| compound | symmetry | case | theory | remark | result |
|---|---|---|---|---|---|
| Li3SrO2F2 | Cmmm | - | ML-r2SCAN meta-GGA | - | formation enthalpy -2.6 eV per atom |
| Cd2Si2AsP3 | C2 | cobalt substituting for cadmium (Co_Cd) | ML-HSE06 hybrid DFT | further charges may be stable | E(0/1-) - E_VBM 1.4 eV |
| disilicon dinitride oxide (Si2ON2) | P6_3mc | - | ML-DD-r2SCANH with spin-orbit coupling | - | predicted VBM–CBM gap 8.1 eV |
| SrCaTi2O6 | Pmc2_1 | - | ML-HSE06 hybrid DFT | - | optical dielectric constant 4.9 |